Estimates, from a fitted model

For each compound: ML-estimated thermal conductivity [W/(m K)]; ML-estimated Knoop hardness [gigapascals]; ML-estimated modulus of elasticity [GPa]
Zn1.74Cd1.26P2 is 2.17, 2.69, 78
Tl0.1Zn0.9S is 3.07, 2.12, 77
CdRhP is 11.8, 4.64, 125
KBTe2 is 1.78, 1.37, 20.0
KVP2S6 is 1.56, 2.28, 26.6
hexagonal Pr3ZrP5 (P63/mcm, no. 193) is 7.3, 6.5, 128
RbAg2SbSe4 is 0.397, 1.04, 26.4
LiY0.2Lu0.8F4 is 3.81, 2.61, 91
cubic WCoIn (F-43m, no. 216) is 8.6, 6.3, 197
Mo0.97Cr0.03F6 is 1.56, 1.55, 20.3
Ba2AlIrO6 is 3.17, 12.0, 188
Ba4YAs3O10 is 1.31, 3.76, 78
hexagonal RhBa0.2Re1.8 (P6222, no. 180) is 16.2, 8.5, 282
CuSb2Te4 is 1.95, 1.12, 37.1
InP0.98As0.02 is 31.9, 4.82, 85
Fe1.97Mg0.03SiO4 is 2.97, 6.7, 136
Ba6Sc6Co2Ge3O20 is 1.92, 7.4, 145
Cs3AgSe2 is 0.61, 0.54, 15.3
CaGa0.8Al0.2 is 15.7, 2.73, 61
tetragonal Pd5Hg0.85Zn0.15Se (P4/mmm, no. 123) is 21.2, 1.90, 117
Pr3NbS2F2O4 is 1.71, 5.6, 135
Nb5AlBi2 is 8.9, 5.9, 173
cubic Mg2Ge0.21Si0.79 (Fm-3m, no. 225) is 4.03, 5.3, 108
Ga3Sb2Cl19 is 1.06, 0.87, 13.2